crystal	symmetry	theory	predicted E$_{g}$ (direct) [eV]
orthorhombic lithium chromium fluoride (LiCr$_{2}$F$_{7}$)	Imma, no. 74	ML-r2SCAN meta-GGA	2.58
tetragonal intermetallic Cs$_{2}$InSn	P4$_{2}$/m, no. 84	ML-HSE06 hybrid DFT	0.78
orthorhombic lead magnesium zirconium selenide (Pb$_{2}$MgZrSe$_{5}$)	Cmc2$_{1}$, no. 36	ML-HSE06 hybrid DFT	1.52
Ge4Ga2S11	P3	ML-r2SCAN+rVV10	2.32
orthorhombic calcium vanadium tin oxide (CaVSn$_{5}$O$_{11}$)	Pmn2$_{1}$, no. 31	ML-r2SCAN+U+rVV10	1.00
Te2(HF2)2F	P-1	ML-HSE06 hybrid DFT	2.37
monoclinic CsLi$_{17}$Tc$_{2}$SeO$_{16}$	C2/c, no. 15	ML-r2SCAN meta-GGA	0.80
orthorhombic silver manganese gallium sulfide (AgMn$_{2}$GaS$_{4}$)	Pmn2$_{1}$, no. 31	ML-r2SCAN meta-GGA	2.11